Machine-learning estimates, not calculations

NbIr3 (100) [Pm-3m] on Nb6C5 (021) [C2/m]; surrogate r2SCAN+rVV10; separation work: 4 J m-2
LiCl (100) [Fm-3m] on Ca4Bi2O (001) [I4/mmm]; surrogate r2SCAN+rVV10; separation work: 0.3 J m-2
Ag (111) [Fm-3m] on ScNi2 (111) [Fd-3m]; surrogate r2SCAN+rVV10; separation work: 3 J m-2
P63/mmc Hf2S(0001) on R-3m RbLaS2(0001); surrogate r2SCAN+rVV10 (remark: this method failed a lab check: work of separation); separation work: 0.5 J m-2
TiO (20-1) [C2/m] on Tc (10-10) [P63/mmc]; surrogate r2SCAN+rVV10; separation work: 3.4 J m-2
Cmce CoGe2(201) on P63/mmc Cd(0001); surrogate r2SCAN+rVV10; separation work: 1.1 J m-2
Pm-3m ScRh3(100) on Fm-3m LaP(100); surrogate r2SCAN+rVV10 (remark: this method failed a lab check: work of separation); separation work: 3 J m-2
Mo3Ge (100) [Pm-3n] on B (01-12) [R-3m]; surrogate r2SCAN+rVV10 (remark: this method failed a lab check: work of separation); separation work: 4.8 J m-2
Au (110) [Fm-3m] on InGaO3 (10-12) [P63/mmc]; surrogate r2SCAN+rVV10 (remark: this method failed a lab check: work of separation); separation work: 1.1 J m-2
Nb3S4 (11-20) [P63/m] on Co2FeSi (111) [Fm-3m]; surrogate r2SCAN+rVV10; separation work: 2.2 J m-2
AuSn4 (001) [Ccce] on Co2AlSi2 (11-20) [P-3m1]; surrogate r2SCAN+rVV10; separation work: 1.8 J m-2
interface between Be (0001) and Mo2N (100); surrogate r2SCAN+rVV10 (remark: this method has passed no lab check, and failed one on pairs that react); ideal work of separation (W_sep): 3.3 J m-2
Nb3Pt (111) [Pm-3n] on BN (0001) [P63/mmc]; surrogate r2SCAN+rVV10 (remark: this method failed a lab check: work of separation); separation work: 0.7 J m-2
HoTe (100) [Fm-3m] on Cu6Sn5 (110) [C2/c]; surrogate r2SCAN+rVV10; separation work: 1.3 J m-2
ZnFe2O4 (100) [Fd-3m] on RuSe2 (100) [Pa-3]; surrogate r2SCAN+rVV10; separation work: 1.8 J m-2
TaO2 (100) [P42/mnm] on NiSi (111) [Pnma]; surrogate r2SCAN+rVV10; separation work: 1.6 J m-2
Fm-3m ThN(111) on P63/mmc Zn(0001); surrogate r2SCAN+rVV10; separation work: 2.3 J m-2
Rh (110) [Fm-3m] on CuInSe2 (110) [I-42d]; surrogate r2SCAN+rVV10 (remark: this method failed a lab check: work of separation); separation work: 2.5 J m-2
Fm-3m Rh(111) on Im-3m Ta(100); surrogate r2SCAN+rVV10; separation work: 5.6 J m-2
InN (0001)A [P63mc] on K2PdCl6 (111) [Fm-3m]; surrogate r2SCAN+rVV10; separation work: 1.2 J m-2
interface between Ni (001) and BaO-terminated BaTiO3 (001); surrogate r2SCAN+rVV10 (remark: this method failed a lab check: a work of adhesion's change between two substrates); ideal work of separation (W_sep): 0.8 J m-2
Ti5Al2C3 (0001) [R-3m] on Ba4As2O (001) [I4/mmm]; surrogate r2SCAN+rVV10 (remark: this method failed a lab check: work of separation); separation work: 1.5 J m-2
Mg (0001) [P63/mmc] on Mo5Si3 (101) [I4/mcm]; surrogate r2SCAN+rVV10; separation work: 2.3 J m-2
TiAl(101) on SiO2(110) (rutile structure); surrogate r2SCAN+rVV10 (remark: this method failed a lab check: a work of adhesion's change between two substrates); ideal work of separation (W_sep): 1.4 J m-2
interface between Nb (110) and TaN-terminated ε-TaN-type TaN (0001); surrogate r2SCAN+rVV10 (remark: this method has passed no lab check, and failed one on pairs that react); ideal work of separation (W_sep): 4.2 J m-2
CaSe (100) [Fm-3m] on IrP3 (100) [Im-3]; surrogate r2SCAN+rVV10; separation work: 0.5 J m-2
GdNbO4 (010) [C2/c] on PbTi3O7 (100) [P21/m]; surrogate r2SCAN+rVV10; separation work: 0.4 J m-2
MoSe2 (0001) [P63/mmc] on RbErS2 (0001) [R-3m]; surrogate r2SCAN+rVV10; separation work: 0.2 J m-2
ScAl3 (100) [Pm-3m] on NiB (010) [Cmcm]; surrogate r2SCAN+rVV10; separation work: 3.6 J m-2
TaC (100) [Fm-3m] on InTaO4 (010) [P2/c]; surrogate r2SCAN+rVV10 (remark: this method failed a lab check: work of separation); separation work: 1.4 J m-2
CaIr2P2 (10-10) [P3221] on MnF2 (110) [P42/mnm]; surrogate r2SCAN+rVV10; separation work: 1.2 J m-2
PdHg (110) [P4/mmm] on TaTe4 (100) [P4/mcc]; surrogate r2SCAN+rVV10; separation work: 0.9 J m-2